1. NaPtPaS3 (Cmcm), (0 1 0) face: ML-r2SCAN+rVV10 E_surf 0.43 J/m²
2. Y4Ir9Si5 (R-3m), (10-17) face: ML-r2SCAN E_surf 1.96 J/m²
3. Ba3Ra2Hg5S10 (R-3c): ML-r2SCAN effective mass of a hole (m*_h) 3.07 m_0
4. Mg3FeCoSiBRu3 (R-3m): ML-r2SCAN bulk modulus K 153 GPa
5. B-type lutetium pyrosilicate: ML-r2SCAN heat of formation -3.46 eV per atom
6. Ag2Y2SeS3 (C2), vacant Se site (Va_Se): ML-HSE06 (remark: further charges may be stable) trap level E_t − E_v (0/−1) 2.05 eV
7. YScGe (P-62m), Ge migration by the vacancy mechanism, path: the easiest: ML-r2SCAN on a learned potential's paths barrier height for migration 1.97 eV
8. Hf2Sc (I4/mcm), (3 1 2) face: ML-r2SCAN WF 3.51 eV